CaSnS₂O₈ (P-3m1), at 300 K
functional: ML-r2SCAN
lattice contribution to thermal conductivity in the isotopically pure limit: 1.1 W m-1 K-1

a-Nb₂O₅-P₂O₅-Li₂O (molar ratio 62:19:19)
functional: ML-r2SCAN with HSE06's shift
remark: a learned potential made the glass; this method failed a lab check
predicted optical gap E_opt from Tauc extrapolation: 4.3 eV

ScPd₃ (100)/La₂SiO₅ (010) interface
functional: ML-r2SCAN+rVV10
remark: this method failed a lab check
work of separation: 1.3 J m⁻²

GaSbO₄ (P2/m)
functional: ML-r2SCAN+rVV10
average lattice thermal conductivity κL at 300 K without isotope scattering (Boltzmann transport equation, r2SCAN): 25 W m-1 K-1

Ni₇As₄Pd₇Pt₂ (I4/mcm)
functional: ML-r2SCAN
bulk modulus K: 185 GPa

β-Ga₂O₃ (100)/ZrCu₅ interface
functional: ML-r2SCAN with HSE06 band edges
remark: this method failed a lab check
electron injection barrier: 0.2 eV

BaCa₃S₄ (I-42m), interstitial H atom
functional: ML-r2SCAN+rVV10 with HSE06 band edges
remark: further charges may be stable
charge-state transition level (+/0) referenced to the VBM: 2.3 eV

Cr (110) on a CaF₂ (110) (fluorite type) substrate
functional: ML-r2SCAN+rVV10 with HSE06 band edges
electron injection barrier: 3.3 eV

W (110)/1L-arsenene contact
functional: ML-r2SCAN+rVV10 with HSE06 band edges
remark: this method failed a lab check
electron injection barrier: 0.9 eV

La₂SrO₃S (R3m), neutral O monovacancy, O-rich
functional: ML-r2SCAN+rVV10
energy of formation: 6.7 eV

amorphous SiO2/HfO2 with an oxide layer of 75% Gd and 25% Nb
functional: ML-r2SCAN
remark: a learned potential made the glass; this method failed a lab check; the HfO2 is largely crystalline
Vt shift: -0.30 V

Fe (110) on a B-terminated W₂B (001) (CuAl2 type) substrate
functional: ML-r2SCAN+rVV10
remark: this method failed a lab check
work of separation: 4.9 J m⁻²

AcAgNa₂Br₆ (C2)
functional: ML-r2SCAN+rVV10
mh*: 2.9 mₑ

InYb₃O₆ (P42₁2)
functional: ML-r2SCAN
CBM effective mass: 39 mₑ

CaBa₃Si₈ (R32), (10-10) facet
functional: ML-r2SCAN
surface energy per unit area: 0.7 J m⁻²

SeO3 (P4/nmm)
functional: ML-r2SCAN
mh*: 2.4 mₑ

La₄Sb₅Se₆S₅ (Cmmm)
functional: ML-r2SCAN
bulk resistivity at room temperature: 58 micro-ohm cm

NH₄AsWSe₄ (I-4)
functional: ML-r2SCAN+rVV10
mh*: 1.5 mₑ

Nb₂O₅ (100) on Sb₂TeSe₂ (0001)
functional: ML-r2SCAN+rVV10 with HSE06 band edges
VBM of Nb₂O₅ relative to Sb₂TeSe₂: -3.4 eV

Ni₃P (110)/LaRu₂ (100) interface
functional: ML-r2SCAN+rVV10
remark: this method failed a lab check
work of separation: 3.2 J m⁻²

Ru₃Si₄ (Pnma), (201) facet
functional: ML-r2SCAN
vacuum work function: 4.7 eV

Sc₃Cr₄S (R-3m), (01-18) facet
functional: an ML model of the study of adsorption in HSE06 (starting from r2SCAN's structures)
HSE06 ΔE_ads(F): -2.8 eV

Y2Zn3IrAs4 (P-4m2)
functional: ML-r2SCAN
bulk modulus K: 95 GPa

W₉Ru₂Co (Amm2)
functional: ML-r2SCAN
shear modulus G: 146 GPa